Values estimated by a neural network for materials that may not exist (not calculations)

Task: estimate the ML-RPBE result for a (201) slab of Lu2HfB4 in Pmma.
Answer: H adsorption energy (RPBE) -1.08 eV

Q: What does ML-r2SCAN give for a film of ZrPt3 on InAlP2(110)?
A: The interfacial energy σ is 0.74 J m-2.